Machine-learning estimates, not calculations

Al3Sc(111) on TiO2-ended SrTiO3(001) (cubic perovskite structure) by surrogate r2SCAN+rVV10 (remark: this method failed a lab check: a work of adhesion's change between two substrates) -> work of separation 1.5 J/m²
P212121 KAs(001) on P4/nmm PbClF(001) by surrogate r2SCAN+rVV10 -> work of separation 0.3 J/m²